Formula, Symmetry, System, Theory, Remark, Result
C12H8CdI2N2, C2/c, -, ML-HSE06+D3, -, formation energy -0.02 eV/atom
Co2 Li2 O12 Se3, #60, -, ML-r²SCAN+U, -, estimated band gap 3.20 eV
InP0.25As0.75/AlP0.25As0.75 grown on GaP(001), -, -, ML-HSE06 + SOC, this method failed a lab check, hole barrier from the first layer into the second 0.92 eV
Sc dissolved in Cu at 800 K, -, -, ML-DFT-r2SCAN, -, free energy of segregation to grain boundaries -0.79 eV
Na4PuO4(OH)3·2H2O, P-1, "neutral Na vacancy, Na-rich", ML-DFT-r2SCAN, -, formation energy 4.77 eV
Nb1 O6 V1, #63, -, ML-r²SCAN and PBEsol, -, electronic permittivity 6.27
IrIn, Pmma, -, ML-DFT-r2SCAN, -, mean linear thermal expansion at 300 K 10.1 ppm/K
LiLaTaFeGe4, Cmcm, (110) surface, ML-DFT-r2SCAN, -, work function 3.43 eV
Au1 Pt1 Zr2, #11, -, "ML-r²SCAN, from the Fermi surface", -, mean plasma frequency 3.22 eV
CaAl2O4, I4/mmm, (103) surface, ML-DFT-r2SCAN, -, ionization potential 5.79 eV
Ca1 Ga3 Sr2 Zn4, #115, -, ML-DFT-r2SCAN, -, estimated band gap 0.00 eV
Ca1 Na3 O12 Sr2 V3, #9, "(100) surface plane, from the bulk band edges", ML-DFT-r2SCAN, -, ionization potential 6.01 eV
Hf2 Y1, #164, -, ML-DFT-r2SCAN, -, bulk modulus 76 GPa
amorphous W32Fe29P39 (at.%), -, -, ML-DFT-r2SCAN, a learned potential made the glass, density 10.78 g/cm³
Fe1 Lu1 O6 Sr2, #225, at 300 kelvin, ML-r²SCAN+U, -, isotopically pure lattice thermal conductivity 4.8 W/(m K)
B2 Ba2 O6 V1, #12, -, ML-r²SCAN+U, -, electron effective mass 1.44 m_e
"crystalline Ti3TaN4/amorphous Al2O3, interfacial oxygen 7 nm⁻²", -, -, ML-DFT-r2SCAN, a learned potential made the glass, unrelaxed work of separation 4.07 J/m²
ordered SrTe0.75S0.25, #47, -, ML-r²SCAN+rVV10, -, electron effective mass 0.38 m_e
copper tantalum telluride, #120, "V_Ta migration, ion charge: 2, path: the easiest", ML-r²SCAN+rVV10 on a learned potential's paths, -, migration barrier 1.78 eV
Pd4InSc, Pmn21, (120) surface, ML-DFT-r2SCAN, -, adsorption energy of O by r2SCAN -0.69 eV
Co1 F14 K2 Ni2 Zn3, #2, -, ML-r²SCAN+U, -, estimated band gap 3.67 eV
amorphous Hf38Si32Y30 oxynitride with 14% N, -, -, ML-r²SCAN+rVV10, a learned potential made the glass, Young's modulus 119 GPa
Cd(0001)/single-layer PdSe2 contact, -, -, ML-r²SCAN+rVV10, -, unrelaxed work of separation 0.52 J/m²
PdCrZrTe3, P21/m, -, ML-DFT-HSE06, -, estimated band gap 0.00 eV